# Predictions of a model fitted to DFT for known or invented materials (not first-principles results)

ML-r²SCAN with HSE06's shift predicts that amorphous Ta60Zr28La12 oxide (remark: a learned potential made the glass; this method failed a lab check) has a refractive index at 633 nm of 2.122.
ML-r²SCAN with HSE06's shift gives P<sub>0.73</sub>Al<sub>0.17</sub>Ca<sub>0.1</sub>O<sub>2.18</sub> glass (remark: a learned potential made the glass; this method failed a lab check) a refractive index at 633 nm of 1.525.
ML-r²SCAN with HSE06's shift predicts that Sn<sub>0.46</sub>B<sub>0.28</sub>Ga<sub>0.26</sub>O<sub>1.73</sub> glass (remark: a learned potential made the glass; this method failed a lab check) has a refractive index at 633 nm of 1.894.
ML-r²SCAN with HSE06's shift gives Hf<sub>0.65</sub>Si<sub>0.25</sub>Zr<sub>0.1</sub>O<sub>2</sub> glass (remark: a learned potential made the glass; this method failed a lab check) a refractive index at 633 nm of 1.951.
ML-r²SCAN with HSE06's shift gives Zr<sub>0.59</sub>Mg<sub>0.41</sub>O<sub>1.59</sub> glass (remark: a learned potential made the glass; this method failed a lab check) a refractive index at 633 nm of 2.031.
ML-r²SCAN with HSE06's shift gives amorphous Ti80Ge13Ta7 oxide (remark: a learned potential made the glass; this method failed a lab check) a refractive index at 633 nm of 2.302.
ML-r²SCAN with HSE06's shift predicts that melt-quenched amorphous BaO-Sc<sub>2</sub>O<sub>3</sub>-TiO<sub>2</sub> (18.3 mol% Sc<sub>2</sub>O<sub>3</sub> and 7.1 mol% TiO<sub>2</sub>, balance BaO) (remark: a learned potential made the glass; this method failed a lab check) has a refractive index at 633 nm of 1.957.
ML-r²SCAN with HSE06's shift predicts that In<sub>0.62</sub>Al<sub>0.22</sub>Sn<sub>0.16</sub>O<sub>1.58</sub> glass (remark: a learned potential made the glass; this method failed a lab check) has a refractive index at 633 nm of 2.020.